Surrogate-model predictions for known or invented materials (not first-principles results):

Task: estimate the ML-r2SCAN result for a (11-20) slab of Mg-Ag-Ga compound Mg3Ag4Ga (space group R-3m).
Answer: r²SCAN ΔE_ads(F) -1.78 eV

Task: estimate the ML model of a learned potential result for amorphous As32Ge6Se62.
Answer: mass density 4.16 g/cm³

Q: What does ML-r2SCAN give for the LiSrSnTaO6 (110) surface (space group F-43m)?
A: The ionisation energy is 6.62 eV.

Q: What does ML-r2SCAN+rVV10 give for a (21-30) slab of strontium oxide (SrO) (space group P6_3/mmc) (from the bulk band edges)?
A: The ionisation energy is 3.48 eV.

Task: estimate the ML-r2SCAN result for the neutral V_O defect in americium oxide (Am2O3) (space group C2/m) (under oxygen-rich conditions).
Answer: energy of formation 5.12 eV

Q: What does ML-r2SCAN give for crystalline HfSc in contact with Al2O3 (remark: a learned potential made the glass; this method failed a lab check)?
A: The WF_eff is 3.43 eV.

Q: What does ML-HSE06 give for BaLa3SbSi3O13 (space group P2_1)?
A: The ε_inf is 3.37.

Task: estimate the ML-r2SCAN+rVV10 with HSE06 band edges result for the Pbam PbZrO3(001)/Pa-3 SrN2O6(100) interface.
Answer: VBO (PbZrO3 − SrN2O6) 2.64 eV